Example 2.3. BP$_{3}$Sr$_{3}$ (space group #64) has an ML-estimated bandgap of 2.32 electron-volts.

Example 2.3. Cs2SnP2Se2.94S3.06 has an ML-estimated bandgap of 2.15 electron-volts.

Example 2.3. Ca$_{3}$N$_{4}$Tl$_{2}$ has an ML-estimated bandgap of 1.43 electron-volts.

Example 2.3. CaCu$_{2}$O$_{4}$Sn has an ML-estimated bandgap of 2.44 electron-volts.

Example 2.3. BiFS has an ML-estimated bandgap of 1.30 electron-volts.

Example 2.3. Sr3Ag6As2P2 has an ML-estimated bandgap of 0.99 electron-volts.

Example 2.3. NaB$_{5}$Pb$_{0.94}$Cd$_{0.06}$O$_{9}$ has an ML-estimated bandgap of 4.48 electron-volts.

Example 2.3. CuInS$_{4}$Si has an ML-estimated bandgap of 2.56 electron-volts.